Surrogate-model predictions

ML-estimated HSE06 predicts that a nearest-neighbor pair of La at a Ga site and a Cd atom occupying a Ga site in wurtzite GaN (remark: shallow levels aren't counted) has a transition level above valence band (0/-1) of 0.77 eV.

surrogate HSE06 predicts that substitutional Ca on the Al site immediately neighbouring one Fe atom in place of a host Al atom in w-AlN (remark: shallow levels aren't counted) has a transition level above valence band (0/-1) of 1.31 eV.

surrogate HSE06 gives Br on S's site next to In on Mo's site in 2H-MoS2 (remark: shallow levels aren't counted) a transition level above valence band (0/-1) of 0.06 eV.

ML-HSE06 predicts that a single As atom replacing Mg with one Ti atom in place of a host Mg atom as its nearest neighbour in MgO (space group Fm-3m) (remark: shallow levels aren't counted) has a E(+4/+3) − E_VBM of 1.52 eV.

ML-predicted HSE06 predicts that a single Cu interstitial immediately neighbouring interstitial Be in HfO2 (space group Pca21) (remark: shallow levels aren't counted) has a thermodynamic -1/-3 level above the valence band of 5.54 eV.

ML-estimated HSE06 gives the V_O-Cr_i complex in crystalline InGaZnO4, with Ga and Zn ordered in rows (remark: shallow levels aren't counted) a +2/+1 thermodynamic level (from VBM) of 2.3 eV.

ML-predicted HSE06 gives B on the Si sublattice adjacent to one Sn atom in place of a host Si atom in 4H-SiC (remark: shallow levels aren't counted) a 0/-1 thermodynamic level (from VBM) of 0.4 eV.

ML-predicted HSE06 gives a complex of B substituting for La and an O vacancy in hexagonal La2O3 (space group P-3m1) (remark: shallow levels aren't counted) a -1/-2 level relative to the VBM of 4.62 eV.

ML-HSE06 gives interstitial chlorine beside substitutional tungsten on the gallium sublattice in zinc-blende GaAs (remark: shallow levels aren't counted) a E(+2/+1) − E_VBM of 0.4 eV.

ML-predicted HSE06 predicts that the As_C-Cl_i pair in C (space group Fd-3m) (remark: shallow levels aren't counted) has a transition level above valence band (0/-1) of 5.1 eV.

surrogate HSE06 predicts that the 1NN complex of As on the O sublattice with one Nb atom in place of a host Ge atom in α-quartz GeO2 (space group P3121) (remark: shallow levels aren't counted) has a ε(+2/+1) − E_V of 1.82 eV.

estimated HSE06 predicts that B on Y's site next to interstitial Co in cubic Y2O3 (space group Ia-3) (remark: shallow levels aren't counted) has a thermodynamic +1/0 level above the valence band of 4.13 eV.

ML-predicted HSE06 predicts that Te in place of one O atom beside substitutional B on the Si sublattice in α-quartz SiO2 (space group P3221) (remark: shallow levels aren't counted) has a transition level above valence band (+1/0) of 2.67 eV.

ML-HSE06 gives F on the O sublattice directly beside Cu occupying one Ti site in rutile TiO2 (space group P42/mnm) (remark: shallow levels aren't counted) a transition level above valence band (0/-1) of 1.2 eV.

surrogate HSE06 gives a Sc_Ca substitution beside substitutional In on the Ca sublattice in CaF2 (space group Fm-3m) (remark: shallow levels aren't counted) a thermodynamic 0/-1 level above the valence band of 8.6 eV.

ML-predicted HSE06 gives the first-neighbour pair formed by a single In atom replacing Ga and a single Cu atom replacing Ga in β-Ga2O3 (remark: shallow levels aren't counted) a transition level above valence band (-1/-2) of 2.85 eV.

surrogate HSE06 gives Zn substituting for Ge next to a V_Ge vacancy in germanium (remark: shallow levels aren't counted) a transition level for 0/-1 relative to the VBM of 0.06 eV.

ML-estimated HSE06 predicts that Y on the Sn site paired with a Fe_i interstitial in alpha-SnO (space group P4/nmm) (remark: shallow levels aren't counted) has a thermodynamic +3/+2 level above the valence band of 0.26 eV.

ML-HSE06 gives Si at an O site beside S replacing an O atom in wurtzite ZnO (remark: shallow levels aren't counted) a +4/+2 level relative to the VBM of 0.4 eV.

ML-predicted HSE06 gives substitutional F on the O site directly beside a single As atom replacing O in tetragonal SrTiO3 (remark: shallow levels aren't counted) a ε(+6/+4) referenced to the valence band edge of 1.44 eV.

ML-predicted HSE06 predicts that S replacing an O atom next to Si in place of one Al atom in alpha-Al2O3 (remark: shallow levels aren't counted) has a ε(-1/-2) referenced to the valence band edge of 7.7 eV.

estimated HSE06 predicts that the F_O-S_O complex in bixbyite In2O3 (remark: shallow levels aren't counted) has a (+7/+5) level measured from the valence band maximum of 0.46 eV.

ML-HSE06 predicts that a complex of the F_N substitutional defect and Sn occupying one B site at nearest-neighbour separation in hexagonal BN (remark: shallow levels aren't counted) has a 0/-1 level, VBM-referenced of 3.99 eV.

surrogate HSE06 predicts that S on P's site next to Se on P's site in zinc-blende GaP (space group F-43m) (remark: shallow levels aren't counted) has a E(+2/0) − E_VBM of 2.18 eV.